Estimated by a model fitted to DFT

1. P63/mmc Sr(10-11) on P63/mmc Ti(0001): ML-estimated r²SCAN+rVV10 work of separation 1.76 J/m²
2. rhombohedral Pt3Te4 (0001) on top of rhombohedral Th3N4 (0001): ML-estimated r²SCAN+rVV10 (remark: this method failed a lab check: work of separation) work of separation 0.78 J/m²
3. rock-salt PaAs (100) on top of tetragonal SrNb4O6 (001): ML-estimated r²SCAN+rVV10 work of separation 2.2 J/m²
4. hexagonal ScTe (10-13) on top of fcc Pt (110): ML-estimated r²SCAN+rVV10 work of separation 4.22 J/m²
5. rhombohedral RbErS2 (10-14) on top of α-BaCu2S2 (001): ML-estimated r²SCAN+rVV10 work of separation 1.4 J/m²
6. cubic V3Ge (111) on top of benitoite-type BaTiSi3O9 (0001): ML-estimated r²SCAN+rVV10 (remark: this method failed a lab check: work of separation) work of separation 2.12 J/m²
7. tetragonal Nb3B2 (100) on top of hcp Os (0001): ML-estimated r²SCAN+rVV10 work of separation 5.62 J/m²
8. orthorhombic Cu2SnTe3 (101) on top of trigonal TiTe2 (0001): ML-estimated r²SCAN+rVV10 work of separation 0.39 J/m²